Estimated by a model fitted to DFT

ML-estimated r²SCAN+rVV10 predicts that Sn(110) [I4_1/amd] on a CsCl(100) [Pm-3m] substrate (remark: this method failed a lab check: work of separation) has a work of separation W_sep of 0.23 J/m².
ML-estimated r²SCAN+rVV10 gives ZrTe3(001) [P2_1/m] on a HgCdO2(11-1) [C2/m] substrate (remark: this method failed a lab check: work of separation) a work of separation W_sep of 0.44 J/m².